Approximate values from a learned model for possibly hypothetical materials (not simulated directly)

When amorphous Pt-Pd-N-P (23 at.% Pd, 20 at.% N and 9 at.% P, balance Pt) is calculated with ML-r2SCAN meta-GGA (remark: a learned potential made the glass), the ΔE_f is -0.05 eV per atom.